According to ML-HSE, Ba2Ir3O8 (R-3m) has a lead of parallel spins over the best other order of -4 meV per magnetic atom.